# Predictions of a model fitted to DFT

non-crystalline Al0.64P0.24Si0.12O1.8 by ML-r2SCAN+rVV10 (remark: a learned potential made the glass) → density 2.75 g/cm^3
non-crystalline Ta0.32Al0.32La0.25Hf0.11O1.875 by ML-r2SCAN+rVV10 (remark: a learned potential made the glass) → density 6.55 g/cm^3
amorphous Ti24Ca76 by ML-r²SCAN (remark: a learned potential made the glass) → density 2.05 g/cm^3
amorphous Ti91La9 oxide by ML-r2SCAN+rVV10 (remark: a learned potential made the glass) → density 4.23 g/cm^3
amorphous B87Ti9Zn4 oxynitride with 27% N by ML-r2SCAN+rVV10 (remark: a learned potential made the glass) → density 2.33 g/cm^3
non-crystalline Ge0.23Si0.53As0.24 by ML-r2SCAN+rVV10 (remark: a learned potential made the glass) → density 4.12 g/cm^3
non-crystalline La0.52Nb0.48O1.98 by ML-r2SCAN+rVV10 (remark: a learned potential made the glass) → density 5.55 g/cm^3
non-crystalline Hf0.49Sr0.43Al0.08O1.53 by ML-r2SCAN+rVV10 (remark: a learned potential made the glass) → density 6.66 g/cm^3
non-crystalline Si0.76Na0.18Hf0.06O1.73 by ML-r2SCAN+rVV10 (remark: a learned potential made the glass) → density 2.66 g/cm^3
a-Co0.83Ni0.09La0.08 by ML-r²SCAN (remark: a learned potential made the glass) → density 8.42 g/cm^3
amorphous Ge22Se65S13 by ML-r2SCAN+rVV10 (remark: a learned potential made the glass) → density 3.88 g/cm^3
a-Ti0.64Mg0.11B0.25 by ML-r²SCAN (remark: a learned potential made the glass) → density 4.04 g/cm^3
non-crystalline Al0.88Te0.12O1.56 by ML-r2SCAN+rVV10 (remark: a learned potential made the glass) → density 3.65 g/cm^3
amorphous As37Sb19Te44 by ML-r2SCAN+rVV10 (remark: a learned potential made the glass) → density 5.56 g/cm^3
non-crystalline Si0.78Y0.22O1.89 by ML-r2SCAN+rVV10 (remark: a learned potential made the glass) → density 2.93 g/cm^3
non-crystalline aluminum silicon oxynitride (Si/(Al+Si) = 0.14, N/(N+O) = 0.17) by ML-r2SCAN+rVV10 (remark: a learned potential made the glass) → density 3.07 g/cm^3